Sr3CoSb2O9 [#12] | ML-r²SCAN+U | phonon cutoff frequency 801 cm^-1
Ge2SeS [Pmc21], N on S's site | ML-r²SCAN+rVV10, against HSE06's band edges | ionisation energy of the defect's deepest level with respect to the closer band edge 0.290 eV